Machine-learning estimates, not calculations

P63/mmc Hf2S(10-12) on Fd-3m Si(111) by ML-estimated r2SCAN+rVV10 (remark: this method failed a lab check: work of separation) -> work of separation per unit area 3.42 J/m^2
PtO2(110) deposited on LaCuO2(01-12) by ML-estimated r2SCAN+rVV10 -> work of separation per unit area 1.79 J/m^2
InSe(0001) (P-6m2) deposited on BaI2(001) by ML-estimated r2SCAN+rVV10 -> work of separation per unit area 0.21 J/m^2
Pnma PdSi(111) on Fm-3m Ni(100) by ML-estimated r2SCAN+rVV10 -> work of separation per unit area 4.66 J/m^2
Na(100) deposited on BaMg2Sb2(0001) by ML-estimated r2SCAN+rVV10 (remark: this method failed a lab check: work of separation) -> work of separation per unit area 0.54 J/m^2
TiSi(210) deposited on Ta3Al2C(100) by ML-estimated r2SCAN+rVV10 -> work of separation per unit area 3.4 J/m^2
PdSi(011) deposited on Pd4Se(100) by ML-estimated r2SCAN+rVV10 -> work of separation per unit area 3.72 J/m^2
Al(001) on Nb2O5(111) (B-type pentoxide structure) by ML-estimated r2SCAN+rVV10 (remark: this method failed a lab check: a work of adhesion's change between two substrates) -> interface separation energy 1.37 J/m^2
I4/mcm Ta2Si(112) on P42/mnm CoGa3(111) by ML-estimated r2SCAN+rVV10 -> work of separation per unit area 3.51 J/m^2
Ni3P(100) deposited on SrGa4(103) by ML-estimated r2SCAN+rVV10 -> work of separation per unit area 2.41 J/m^2
YPd3(100) deposited on SrO(100) by ML-estimated r2SCAN+rVV10 (remark: this method failed a lab check: work of separation) -> work of separation per unit area 1.03 J/m^2
Pnma PtGe(101) on P6/mmm YSi2(10-11) by ML-estimated r2SCAN+rVV10 -> work of separation per unit area 2.16 J/m^2
TaS3(10-2) deposited on Hf(10-10) by ML-estimated r2SCAN+rVV10 -> work of separation per unit area 3.36 J/m^2
Ru(0001) deposited on CoAl(110) by ML-estimated r2SCAN+rVV10 -> work of separation per unit area 5.02 J/m^2
ThGe(100) deposited on YH2(110) by ML-estimated r2SCAN+rVV10 -> work of separation per unit area 1.46 J/m^2
Ba(110) deposited on Si3N4(0001) (β-silicon nitride structure) by ML-estimated r2SCAN+rVV10 (remark: this method failed its lab check) -> interface separation energy 2.11 J/m^2